Machine-learning estimates, not calculations

compound; space group; system; functional; remark; result
monoclinic zirconium dioxide; P21/c; tungsten-copper pair (W_Zr–Cu_i); estimated HSE; shallow levels aren't counted; charge-state transition level (2+/+) referenced to the VBM 3.3 eV
monoclinic HfO2; P21/c; vacancy of Hf next to interstitial Fe; ML-HSE; shallow levels aren't counted; charge-state transition level (2+/+) referenced to the VBM 1.39 eV
4H-SiC; P63mc; Ga on C's site next to Ge on Si's site; ML-HSE; shallow levels aren't counted; charge-state transition level (0/−) referenced to the VBM 1.29 eV
bixbyite indium(III) oxide; -; silver-oxygen pair (Ag_In–O_i); estimated HSE; shallow levels aren't counted; charge-state transition level (2+/+) referenced to the VBM 0.44 eV